Neural-network predictions for known or invented materials (not first-principles results):

Compound & Space group & Functional & Sunlight absorbed by an opaque piece [%] \\
\hline
Pt₅CuBi₆ & P2/m, #10 & ML-r2SCAN & 30.3 \\
Hf₂Cu₃Si₃ & Ibam, #72 & ML-r2SCAN & 47.3 \\
YMgPt₂Al & I4̄m2, #119 & ML-r2SCAN & 33.6 \\
SrLu₇Mg₇Si & P3m1, #156 & ML-r2SCAN & 38.0 \\
Mo₄Si & Pccm, #49 & ML-r2SCAN & 36.7 \\
Co2HSi & P4/mmm & ML-r2SCAN & 47.0 \\
Ag₅RhZr₆ & Cmmm, #65 & ML-r2SCAN & 38.7 \\
K₂Cr₂TiTe₆ & C2/m, #12 & ML-r²SCAN+rVV10 & 66.6 \\
Zr₄RhPt & P4/mcc, #124 & ML-r2SCAN & 37.1 \\
ZrTa₂C₂ & P3̄m1, #164 & ML-r2SCAN & 46.3 \\
HfMn₃IrRh₁₃Au₂ & R3, #146 & ML-r2SCAN & 27.6 \\
Cu₆NiPd₄Pt & P4/mmm, #123 & ML-r2SCAN & 32.7 \\
Sr₈ZnAg₆Au₂ & P6₃/mmc, #194 & ML-r2SCAN & 33.5 \\
CaCuCsSn₂ & I4̄m2, #119 & ML-r2SCAN & 55.9 \\
Sc₂Pd₂Zn₃ & C2/m, #12 & ML-r2SCAN & 37.9 \\
Sc₁₂V₈Sn₅Pt₅ & Pmm2, #25 & ML-r2SCAN & 46.6 \\
ScNiPdPt & I-4m2 & ML-r2SCAN & 43.1 \\
Sr₂Pd₆ZnB & R3̄m, #166 & ML-r2SCAN & 45.3 \\
CoNi₅Hf₄ & P4/mmm, #123 & ML-r2SCAN & 43.0 \\
Zr6TiIn6Ru8Rh & I-4 & ML-r2SCAN & 47.3 \\
YCuZn₆ & P4/mmm, #123 & ML-r2SCAN & 26.1 \\
In₂₁Sn₈Bi₃Pt₃₂ & R3̄m, #166 & ML-r2SCAN & 34.7 \\
BaPd₄Sr₂Al & R3̄m, #166 & ML-r2SCAN & 42.5 \\
La₆Y₁₇Ti₃Sn & Pmm2, #25 & ML-r2SCAN & 39.9 \\
Ti₂NiAs₂ & P6₃/mmc, #194 & ML-r2SCAN & 45.9 \\
Zr₃Sc₃As₂Ru & R3, #146 & ML-r2SCAN & 46.2 \\
MgZr₉Ga₂Cu₂PdRh & Pmmm, #47 & ML-r2SCAN & 40.2 \\
Bi6InO2Sb3 & C2/m & ML-r2SCAN & 36.9 \\
MnCo₃Cu₂Si₄Ni₂O₂ & Cmcm, #63 & ML-r2SCAN & 47.6 \\
Ta₆In₃IrRh₉ & Cm, #8 & ML-r2SCAN & 45.9 \\
YSr₂P & Cmcm, #63 & ML-r2SCAN & 62.4 \\
Zn₃RuRh₁₁ & C2/m, #12 & ML-r2SCAN & 23.2 \\